Estimates, from a fitted model

# ML-estimated energy gap [electron-volts]
AgBiPS<sub>6</sub>Br = 1.64
Na2FeAs0.06P1.94O7 = 3.32
Al<sub>3</sub>TaO<sub>7</sub> = 5.17
In<sub>2</sub>FeTe<sub>4</sub> [Fd-3m] = 0.80
Ga<sub>1.93</sub>Sn<sub>0.07</sub>O<sub>3</sub> = 4.95
As<sub>0.42</sub>P<sub>0.58</sub> = 0.22
Sc2HgS4 = 1.68
KDyCdSe<sub>3</sub> = 2.47
TiPOI<sub>7</sub> = 1.52
AgTi<sub>2</sub>BiO<sub>6</sub> = 2.74
LaY3Se6 = 1.60
Cs2CuCl2.29Br1.71 = 1.95
Cs<sub>0.3</sub>Rb<sub>0.7</sub>SnI<sub>3</sub> = 1.49
K<sub>2</sub>ZrSeO<sub>6</sub> = 3.71
Tm<sub>0.92</sub>Er<sub>0.08</sub>NbO<sub>4</sub> = 4.82
Sr<sub>3</sub>Bi<sub>2</sub>TeO<sub>9</sub> = 2.56